Machine-learning estimates, not calculations

Calculations on substitutional Se neighboring Na at an interstitial site in diamond cubic Si with surrogate HSE06 yield an Eb ((Se_{Si}-Na_{i})^• from Se_{Si}^× + Na_{i}^•, positive if bound) of 0.48 eV. With estimated HSE06, we obtain for Mg on the Zr site neighboring Te on the O site in monoclinic ZrO2 (#14) an Eb ((Mg_{Zr}-Te_{O})^•••••• from Mg_{Zr}^× + Te_{O}^••••••, positive if bound) of 3.43 eV. With ML-estimated HSE06, we obtain for Cl on the As site neighboring W on the Ga site in zinc-blende GaAs (#216) (remark: shallow levels aren't counted) a trap level Et − Ev (3+/2+) of 0.3 eV. With ML-predicted HSE06, we obtain for interstitial Fe (Fe_{i}) diffusion in cuprite Cu2O (q=0) a migration barrier of 0.6 eV. Calculations on a missing O atom neighboring C at an interstitial site in MgO (#225) with estimated HSE06 yield an Eb ((v_{O}-C_{i})^•••• from v_{O}^•• + C_{i}^••, positive if bound) of -0.07 eV. With ML-predicted r2SCAN, we obtain for N migration by the vacancy mechanism in SiC (P63mc) (4H, on Si's site, paired with a vacancy of Si, charge -1) a migration barrier of 6.31 eV. With ML-HSE06, we obtain for P on the B site neighboring H at an interstitial site in c-BAs an Eb ((P_{B}-H_{i})^× from P_{B}^• + H_{i}′, positive if bound) of 1.11 eV. Calculations on Ca on Sr's site next to Zr on Ti's site in tetragonal SrTiO3 (I4/mcm) with estimated HSE06 yield an Eb ((Ca_{Sr}-Zr_{Ti})^× from Ca_{Sr}^× + Zr_{Ti}^×, positive if bound) of -0.17 eV. Calculations on As on the N site neighboring Na at an interstitial site in wurtzite AlN (#186) with ML-HSE06 (remark: shallow levels aren't counted) yield a trap level Et − Ev (2+/+) of 0.8 eV. Calculations on S on the O site neighboring F at an interstitial site in wurtzite ZnO with surrogate HSE06 (remark: shallow levels aren't counted) yield a trap level Et − Ev (+/−) of 1.18 eV. Calculations on Sn on In's site next to interstitial Mn in zinc-blende InP (F-43m) with estimated HSE06 (remark: shallow levels aren't counted) yield a trap level Et − Ev (+/0) of 1.3 eV. With ML-HSE06, we obtain for Br on O's site next to Si on Ge's site in alpha-quartz GeO2 (P3121) an Eb (neutral pair from neutral constituents, positive if bound) of -0.11 eV. With estimated HSE06, we obtain for Ag on the Hf site neighboring Mo on the Hf site in m-HfO2 an Eb ((Ag_{Hf}-Mo_{Hf})′′′ from Ag_{Hf}′′′ + Mo_{Hf}^×, positive if bound) of 0.18 eV. Calculations on interstitial Be next to interstitial F in diamond-cubic Ge (Fd-3m) with estimated HSE06 yield an Eb ((Be_{i}-F_{i})′ from Be_{i}^× + F_{i}′, positive if bound) of 0.47 eV. Calculations on C on the As site neighboring Lu on the Ga site in CuAu-type In0.5Ga0.5As (chemically ordered alloy) with surrogate HSE06 yield an Eb (neutral pair from neutral constituents, positive if bound) of 0.26 eV. Calculations on P on the N site neighboring Y on the Ga site in wurtzite GaN with ML-predicted HSE06 yield an Eb (neutral pair from neutral constituents, positive if bound) of -0.44 eV.